Rough figures, taken from calculations and perturbed at random.

For N on O's site next to Si on Ga's site in InGaZnO4 (P2/m, an ordered alloy), approximate HSE06 hybrid DFT gives the binding energy (positive if they attract) (between neutral defects) as about 1.38 eV.
Property: binding energy (positive if they attract) (between neutral defects); system: the (V_Zn–F_O) defect complex in wurtzite ZnO (P6_3mc); approximate HSE06 hybrid DFT value: about 3.5 eV.
Applied to the (Sb_Ge–In_Ge) defect complex in diamond-cubic Ge (Fd-3m), approximate HSE06 hybrid DFT gives the binding energy (positive if they attract) (between neutral defects) as 1.50 eV.
If approximate HSE06 hybrid DFT is used for the (Hf_La–Hf_La) defect complex in hexagonal La2O3 (remark: a level of Hf_La(0) may be missing), the resulting binding energy (positive if they attract) (between neutral defects) is 1.13 eV.
Note on the (Sb_Si–As_Si) defect complex in diamond cubic Si: binding energy (positive if they attract) (between neutral defects) with approximate HSE06 hybrid DFT is about 0.61 eV.
With exchange and correlation described by approximate HSE06 hybrid DFT, the binding energy (positive if they attract) (between neutral defects) for the (F_i–F_i) defect complex in InGaZnO4 (P2/m, long-range-ordered alloy) (remark: F_i can rearrange into a lower defect) is 2.76 eV.
Evaluating the binding energy (positive if they attract) (between neutral defects) for N on O's site next to interstitial H in MgO (Fm-3m) with approximate HSE06 hybrid DFT gives about 5.59 eV.
Entry for the (Sc_Zr–C_O) defect complex in m-ZrO2: approximate HSE06 hybrid DFT binding energy (positive if they attract) (between neutral defects) = about 2.64 eV.
For the (Sb_Si–B_Si) defect complex in diamond cubic Si, approximate HSE06 hybrid DFT gives the binding energy (positive if they attract) (between neutral defects) as 1.62 eV.
What does approximate HSE06 hybrid DFT give for the binding energy (positive if they attract) (between neutral defects) of the (Te_Si–N_Si) defect complex in diamond cubic Si? 2.0 eV.
We consider the (F_i–Zn_In) defect complex in bixbyite In2O3 (Ia-3) (remark: Zn_In–F_i(0) can rearrange into a lower defect; the host may rearrange around Zn_In–F_i(0); Zn_In–F_i can rearrange into a lower defect; F_i can rearrange into a lower defect), for which the approximate HSE06 hybrid DFT binding energy (positive if they attract) (between neutral defects) is 0.7 eV.
Modelling the (V_O–F_O) defect complex in HfZrO4 (Pc, long-range-ordered alloy) with approximate HSE06 hybrid DFT, one finds that the binding energy (positive if they attract) (between neutral defects) is about 0.17 eV.
The short answer is that the approximate HSE06 hybrid DFT binding energy (positive if they attract) (between neutral defects) for the (Ga_Al–Ga_Al) defect complex in corundum (Al2O3) is 0.1 eV.
This section concerns the (Ni_i–In_Si) defect complex in diamond cubic Si, whose binding energy (positive if they attract) (between neutral defects) in approximate HSE06 hybrid DFT is 0.6 eV.
Method: approximate HSE06 hybrid DFT; property: binding energy (positive if they attract) (between neutral defects); structure: the (H_i–Ga_Al) defect complex in wurtzite AlN; value: -0.33 eV.
Approximate HSE06 hybrid DFT binding energy (positive if they attract) (between neutral defects) for N on O's site next to a vacancy of O in HfSiO4 (I41/amd): about 0.4 eV.
Evaluating the binding energy (positive if they attract) (between neutral defects) for the (Ga_Si–As_Si) defect complex in α-quartz SiO2 with approximate HSE06 hybrid DFT gives about 4.63 eV.
